# Values estimated by a neural network

[ML-r²SCAN+rVV10 with HSE06 band edges] film of orthorhombic Zr2Se (010) on trigonal Ba5Ta4O15 (0001) (remark: this method failed a lab check): n-type SBH = 0.40 eV
[ML-r²SCAN+rVV10 with HSE06 band edges] P4/nmm ZrS(001) on Fd-3m MgIn2S4(100) (remark: this method failed a lab check): n-type SBH = 0.13 eV
[ML-r²SCAN+rVV10 with HSE06 band edges] film of cubic Pd (111) on cubic RbI (110), coincidence cell 4 (remark: this method failed a lab check): n-type SBH = 1.93 eV
[ML-r²SCAN+rVV10 with HSE06 band edges] film of cubic Sc3InN (111) on orthorhombic PbZrO3 (100) (remark: this method failed a lab check): n-type SBH = 1.53 eV
[ML-r²SCAN+rVV10 with HSE06 band edges] I4/mcm CuAl2(211) on Cmc21 Ag2GeS3(010) (remark: this method failed a lab check): n-type SBH = 0.48 eV
[ML-r²SCAN+rVV10 with HSE06 band edges] film of cubic Nb (100) on cubic CdSe (100), coincidence cell 3 (remark: this method failed a lab check): n-type SBH = 0.08 eV
[ML-r²SCAN+rVV10 with HSE06 band edges] film of cubic Pt (100) on hexagonal MoSe2 (0001) (remark: this method failed a lab check): n-type SBH = 0.77 eV
[ML-r²SCAN+rVV10 with HSE06 band edges] P63/mmc Re(0001) on I-42d CuInTe2(110) (remark: this method failed a lab check): n-type SBH = 0.07 eV
[ML-r²SCAN+rVV10 with HSE06 band edges] film of rhombohedral Sb (0001) on hexagonal Ba4Ta2O9 (0001) (remark: this method failed a lab check): n-type SBH = 4.59 eV
[ML-r²SCAN+rVV10 with HSE06 band edges] film of cubic NiAl (111) on tetragonal Dy2O2Te (101) (remark: this method failed a lab check; 4f levels left out): n-type SBH = 0.45 eV
[ML-r²SCAN+rVV10 with HSE06 band edges] Imm2 Cu2SnTe3(121) on Pnma LaInO3(001), fit 2 (remark: this method failed a lab check): n-type SBH = 1.82 eV
[ML-r²SCAN+rVV10 with HSE06 band edges] P63/mmc Mg(10-11) on F-43m AlSb(110) (remark: this method failed a lab check): n-type SBH = 0.88 eV
[ML-r²SCAN+rVV10 with HSE06 band edges] film of tetragonal Nb3Si (110) on tetragonal NaMgAs (101) (remark: this method failed a lab check): n-type SBH = 0.28 eV
[ML-r²SCAN+rVV10 with HSE06 band edges] film of hexagonal Cr2AlC (10-10) on monoclinic TlAsS2 (001) (remark: this method failed a lab check): n-type SBH = 0.84 eV
[ML-r²SCAN+rVV10 with HSE06 band edges] P-3m1 SiTe2(0001) on R-3m RbLaS2(0001) (remark: this method failed a lab check): n-type SBH = 3.12 eV
[ML-r²SCAN+rVV10 with HSE06 band edges] film of cubic NiAl (110) on tetragonal MgAs4 (100) (remark: this method failed a lab check): n-type SBH = 0.87 eV